Q: What does ML-r²SCAN give for the Ti3W–ZrO2 interface (remark: a learned potential made the glass; this method failed a lab check)?
A: The effective work function is 3.8 eV.

Task: estimate the ML-r²SCAN result for largely disordered HfPb on amorphous Al2O3 with 4.5 O/nm² between them (remark: a learned potential made the glass; this method failed a lab check).
Answer: effective work function 3.9 eV

Task: estimate the ML-r²SCAN result for the crystalline RuV–ZrO2 interface, with 2 interfacial O atoms per nm² (remark: a learned potential made the glass; this method failed a lab check).
Answer: effective work function 4.1 eV

Task: estimate the ML-r²SCAN result for the BaY–Al2O3 interface (remark: a learned potential made the glass; this method failed a lab check).
Answer: effective work function 3.3 eV

Task: estimate the ML-r²SCAN result for the crystalline Ta3Lu–HfO2 interface (remark: a learned potential made the glass; this method failed a lab check).
Answer: effective work function 3.6 eV

Task: estimate the ML-r²SCAN result for the CuTi–HfO2 interface (remark: a learned potential made the glass; this method failed a lab check).
Answer: effective work function 3.7 eV

Task: estimate the ML-r²SCAN result for the Cr3Mo–HfO2 interface, with 7 interfacial O atoms per nm² (remark: a learned potential made the glass; this method failed a lab check).
Answer: effective work function 4.4 eV

Q: What does ML-r²SCAN give for the largely disordered LuW–HfSiO4 interface, with 2 interfacial O atoms per nm² (remark: a learned potential made the glass; this method failed a lab check)?
A: The effective work function is 3.8 eV.

Task: estimate the ML-r²SCAN result for the Ta3Nb–HfO2 interface, with 2 interfacial O atoms per nm² (remark: a learned potential made the glass; this method failed a lab check).
Answer: effective work function 3.8 eV

Q: What does ML-r²SCAN give for the crystalline Ta3Ni–HfSiO4 interface, with 4.5 interfacial O atoms per nm² (remark: a learned potential made the glass; this method failed a lab check)?
A: The effective work function is 4.3 eV.

Q: What does ML-r²SCAN give for crystalline Mo3ZrC4 on amorphous Al2O3 with 2 O/nm² between them (remark: a learned potential made the glass; this method failed a lab check)?
A: The effective work function is 4.0 eV.

Task: estimate the ML-r²SCAN result for the CaSi–HfO2 interface (remark: a learned potential made the glass; this method failed a lab check).
Answer: effective work function 3.3 eV

Task: estimate the ML-r²SCAN result for the Zr3Mo–HfO2 interface (remark: a learned potential made the glass; this method failed a lab check).
Answer: effective work function 3.5 eV

Q: What does ML-r²SCAN give for the crystalline WZrC2–HfSiO4 interface, with 2 interfacial O atoms per nm² (remark: a learned potential made the glass; this method failed a lab check)?
A: The effective work function is 5.1 eV.

Task: estimate the ML-r²SCAN result for the GaCr–HfO2 interface (remark: a learned potential made the glass; this method failed a lab check).
Answer: effective work function 3.9 eV

Task: estimate the ML-r²SCAN result for crystalline HfMn on amorphous ZrO2 (remark: a learned potential made the glass; this method failed a lab check).
Answer: effective work function 3.6 eV

Q: What does ML-r²SCAN give for Zn3Cu on amorphous Al2O3 (remark: a learned potential made the glass; this method failed a lab check)?
A: The effective work function is 3.9 eV.

Q: What does ML-r²SCAN give for crystalline VWN2 on amorphous ZrO2 with 7 O/nm² between them (remark: a learned potential made the glass; this method failed a lab check)?
A: The effective work function is 5.3 eV.

Q: What does ML-r²SCAN give for the Ir3Sc–ZrO2 interface (remark: a learned potential made the glass; this method failed a lab check)?
A: The effective work function is 4.2 eV.

Q: What does ML-r²SCAN give for the crystalline W3Ti–Al2O3 interface (remark: a learned potential made the glass; this method failed a lab check)?
A: The effective work function is 4.2 eV.

Task: estimate the ML-r²SCAN result for the crystalline Re3Cr–Al2O3 interface, with 2 interfacial O atoms per nm² (remark: a learned potential made the glass; this method failed a lab check).
Answer: effective work function 4.6 eV

Q: What does ML-r²SCAN give for crystalline Ir3TaN4 on amorphous SiO2 (remark: a learned potential made the glass; this method failed a lab check)?
A: The effective work function is 4.8 eV.

Q: What does ML-r²SCAN give for the Mo3Ti–Al2O3 interface (remark: a learned potential made the glass; this method failed a lab check)?
A: The effective work function is 3.9 eV.

Task: estimate the ML-r²SCAN result for the crystalline Ti3ZrN4–HfO2 interface, with 4.5 interfacial O atoms per nm² (remark: a learned potential made the glass; this method failed a lab check).
Answer: effective work function 4.7 eV

Task: estimate the ML-r²SCAN result for the Nb3Ta–ZrO2 interface, with 7 interfacial O atoms per nm² (remark: a learned potential made the glass; this method failed a lab check).
Answer: effective work function 4.0 eV

Q: What does ML-r²SCAN give for largely disordered Au3Pb on amorphous HfSiO4 (remark: a learned potential made the glass; this method failed a lab check)?
A: The effective work function is 4.6 eV.

Q: What does ML-r²SCAN give for the Pd3Hf–HfSiO4 interface (remark: a learned potential made the glass; this method failed a lab check)?
A: The effective work function is 4.5 eV.

Task: estimate the ML-r²SCAN result for the Mo3Lu–ZrO2 interface (remark: a learned potential made the glass; this method failed a lab check).
Answer: effective work function 3.7 eV

Q: What does ML-r²SCAN give for IrNi on amorphous HfSiO4 (remark: a learned potential made the glass; this method failed a lab check)?
A: The effective work function is 4.8 eV.

Q: What does ML-r²SCAN give for Y3Ba on amorphous HfO2 (remark: a learned potential made the glass; this method failed a lab check)?
A: The effective work function is 3.2 eV.

Q: What does ML-r²SCAN give for the Ta3Sn–Al2O3 interface (remark: a learned potential made the glass; this method failed a lab check)?
A: The effective work function is 4.2 eV.

Task: estimate the ML-r²SCAN result for the Au3Si–HfO2 interface (remark: a learned potential made the glass; this method failed a lab check).
Answer: effective work function 4.2 eV